## Fm-3m CaS(100) on a Fdd2 Sr3As4(110) substrate
ML-r2SCAN+rVV10 with HSE06 band edges results
VBO (CaS − Sr3As4): -1.51 eV

## Zn(0001) coating on orthorhombic perovskite-structured SrSnO3(001)
ML-r2SCAN+rVV10 with HSE06 band edges results
n-type Schottky barrier: 0.20 eV

## Er9 H5 O20 Sc6 (C2/m)
ML-rev-vdW-DF2 results
E_form: -3.22 eV atom⁻¹

## I4/m Ta4N5(100)/Im-3m Ra(100) interface
ML-r2SCAN+rVV10 results
remark: this method failed a lab check
interfacial work of separation: 1.53 J/m2

## As1 Nb1 O8 Pr2 (I-4m2)
ML-HSE06 results
remark: 4f levels left out
predicted energy gap: 5.79 eV

## UFe2Si2 (uranium iron silicide) (I4/mmm), (001) face
ML-RPBE results
RPBE-calculated hydrogen adsorption energy ΔE_H*: -0.19 eV

## B3 Co5 Li4 (P-6m2)
ML-r2SCAN results
electron-phonon resistivity at 300 K: 22.8 micro-ohm cm

## Ga2 P2 S1 Zn1 (Pmn2_1), (010) face, from the bulk band edges
ML-HSE06 results
VBM depth below vacuum: 5.68 eV

## TiAl(101) coating on Sn-terminated 211 MAX-structured Zr2SnC(0001)
ML-r2SCAN+rVV10 results
remark: this method failed a lab check
interfacial work of separation: 2.70 J/m2

## Hf1 S8 Se4 Te3 Zr2 (Cc)
ML-r2SCAN+rVV10 results
E_form: -0.84 eV atom⁻¹

## Ca1 O8 Os1 P2 (C2/m)
ML-HSE06 results
predicted energy gap: 2.02 eV

## Cs2K4Mg2O5 (cesium potassium magnesium oxide) (C2/m), (111) face
ML-r2SCAN results
VBM depth below vacuum: 2.08 eV